Estimated by a model fitted to DFT

At the surrogate DFT-HSE06 level, Mn on Hf's site next to P on Hf's site in monoclinic HfO2 (P21/c) (remark: shallow levels aren't counted) shows a transition level above valence band (+2/+1) of 1.02 eV.
According to estimated DFT-HSE06, C on Si's site next to In on C's site in 4H-SiC (P63mc) has a binding energy (positive if they attract) (C_Si(0) + In_C(+2) → C_Si–In_C(+2)) of 2.26 eV.